Rough figures, taken from calculations and perturbed at random

approximate HSE06 gives substitutional Ba on the Hf sublattice next to a Sn atom occupying a Hf site in monoclinic HfO2 (remark: the host may rearrange around Ba_Hf–Sn_Hf(+1); a lower state of Ba_Hf–Sn_Hf(+1) may be missing; the host may rearrange around Ba_Hf(+1); a lower state of Ba_Hf(+1) may be missing) a binding energy (positive if they attract) (Ba_Hf(+1) + Sn_Hf(0) → Ba_Hf–Sn_Hf(+1)) of 1.1 eV.